Formula; Functional; Interfacial energy σ [J m⁻²]
interface between Zr2Cu and AlN(000-1); ML-r2SCAN; 1.46
ErGa3 on CdTe(001); ML-r2SCAN; -0.02